Machine-learning estimates, not calculations

When the Cr–Be complex (Cr_i–Be_Si) in 4H-CSi is calculated with estimated HSE06 hybrid DFT, the E_bind for Be_Si²⁻ + Cr_i⁺ -> (Be_Si-Cr_i)⁻ (positive means attraction) is 2.17 eV.

When C migration by the interstitial mechanism in InP [F-43m] (zinc-blende, charge +4) is calculated with surrogate HSE06 hybrid DFT, the migration barrier is 1.82 eV.

We ran estimated HSE06 hybrid DFT on the Fe–vacancy complex (Fe_i–V_Al) in wurtzite AlN and found that its E_bind for V_Al⁻ + Fe_i⁺ -> (V_Al-Fe_i)⁰ (positive means attraction) is 4.13 eV.

When the Mo–Cd complex (MoZn–CdZn) in wurtzite OZn [P63mc, no. 186] is calculated with estimated HSE06 hybrid DFT, the E_bind for p-type limit, EF = Ev (positive means attraction) is -0.24 eV.

When the Sb–C complex (SbGe–CGe) in diamond-cubic Ge is calculated with ML-predicted HSE06 hybrid DFT, the E_bind for neutral defects (positive means attraction) is 0.06 eV.

We ran estimated HSE06 hybrid DFT on the Cu–B complex (Cu_i–B_Ga) in wurtzite GaN (remark: shallow levels aren't counted) and found that its (2+/+) CTL above the VBM is 0.81 eV.

We ran ML-estimated HSE06 hybrid DFT on the Ta–Si complex (TaSi–SiN) in beta-N4Si3 and found that its E_bind for Si_N²⁺ + Ta_Si⁺ + h⁺ -> (Si_N-Ta_Si)⁴⁺ (positive means attraction) is 1.02 eV.

We ran ML-estimated HSE06 hybrid DFT on Se on As's site next to a vacancy of Ga in zinc-blende GaAs [F-43m] and found that its E_bind for Se_As⁺ + V_Ga⁻ -> (Se_As-V_Ga)⁰ (positive means attraction) is 0.93 eV.

When the N–As complex (NP–AsGa) in zinc-blende GaP is calculated with estimated HSE06 hybrid DFT, the E_bind for As_Ga⁰ + N_P⁰ -> (As_Ga-N_P)⁰ (positive means attraction) is 0.7 eV.

We ran surrogate HSE06 hybrid DFT on the vacancy–Ga complex (VSe–GaW) in 2H-Se2W (remark: shallow levels aren't counted) and found that its (2−/3−) CTL below the CBM is 0.24 eV.

We ran surrogate HSE06 hybrid DFT on S on O's site next to interstitial K in monoclinic HfO2 [P21/c] and found that its E_bind for EF = Ev + Eg/2 (positive means attraction) is 0.16 eV.

When W diffusing interstitially in cuprite Cu2O [Pn-3m, no. 224] (2+ charge state) is calculated with ML-estimated r2SCAN meta-GGA, the migration barrier is 1.25 eV.

When vacancy-assisted diffusion of substitutional Cl on O sites in bixbyite O3Sc2 [Ia-3, no. 206] (3+ charge state) is calculated with ML-predicted r2SCAN meta-GGA, the migration barrier is 1.83 eV.

When the Cu–vacancy complex (Cu_i–V_Mo) in 2H-MoS2 [P63/mmc, no. 194] is calculated with ML-estimated HSE06 hybrid DFT, the E_bind for n-type limit, EF = Ec (positive means attraction) is 2 eV.

When the Zr–Fe complex (ZrSi–FeSi) in alpha-quartz O2Si [P3221, no. 154] is calculated with ML-predicted HSE06 hybrid DFT, the E_bind for Fe_Si⁰ + Zr_Si⁰ -> (Fe_Si-Zr_Si)⁰ (positive means attraction) is 0.3 eV.

We ran surrogate HSE06 hybrid DFT on B diffusing interstitially in bixbyite O3Y2 [Ia-3, no. 206] (3+ charge state) and found that its migration barrier is 1.96 eV.